Estimated by a model fitted to DFT

Q: What does estimated HSE06 give for the Mg_Zr-O_i complex in monoclinic ZrO2 (P21/c)?
A: The charge-conserving binding energy for Mg_Zr(-2) + O_i(-2) → Mg_Zr–O_i(-4) is -0.42 eV.

Task: estimate the estimated HSE06 result for P occupying one Si site with substitutional K on the Ge site as its nearest neighbour in zinc-blende SiGe (F-43m) (an ordered alloy).
Answer: binding energy for K_Ge(-1) + P_Si(+1) → K_Ge–P_Si(0) 1.28 eV

Q: What does ML-HSE06 give for La on Ga's site next to interstitial Ga in wurtzite GaN?
A: The reaction energy gain for La_Ga(0) + Ga_i(+1) + 2 e⁻ → La_Ga–Ga_i(-1) is 0.52 eV.

Q: What does ML-HSE06 give for the F_O-Y_Zn complex in wurtzite ZnO (P63mc)?
A: The binding energy, neutral complex from neutral partners is -0.54 eV.

Task: estimate the ML-predicted HSE06 result for a N atom at an interstitial site paired with interstitial O in beta-Si3N4 (P63/m).
Answer: binding energy (attraction positive) for N_i(+1) + O_i(0) → N_i–O_i(+1) 1.71 eV

Task: estimate the ML-HSE06 result for substitutional Zr on the Hf site directly beside Se substituting for O in polar orthorhombic HfO2.
Answer: energy gain upon Se_O(0) + Zr_Hf(0) → Se_O–Zr_Hf(0) 0.04 eV

Task: estimate the ML-HSE06 result for P on Si's site next to Te on O's site in α-quartz SiO2.
Answer: binding energy (positive if they attract) (Fermi level at the conduction band's bottom) 1.61 eV

Q: What does ML-HSE06 give for the B_Ga-Cl_As complex in zinc-blende GaAs?
A: The binding energy in the neutral charge state is 0.32 eV.